Within ML-DFT-r2SCAN, MgZn2 (space group P6_3/mmc) is found to have a mean linear CTE at room temperature of 20.6 ×10⁻⁶ K⁻¹.
a ZnxMg1−xSe (x = 0.75)/InxGa1−xAs (x = 0.125) heterostructure, pseudomorphic on GaAs(001) was studied in ML-HSE06 + SOC (remark: this method failed a lab check), where its conduction band offset of In0.125Ga0.875As with respect to Zn0.75Mg0.25Se equals -0.29 eV.
Within ML-DFT-r2SCAN, a dilute solid solution of lanthanum in Nb (space group Im-3m) is found to have an enthalpy of dissolution of the solute from its elemental form of 2.02 eV.
an Os(0001)/MoO3(100) stack was studied in ML-r2SCAN+rVV10 with HSE06 band edges, where its Ec − EF at the interface equals 0.40 eV.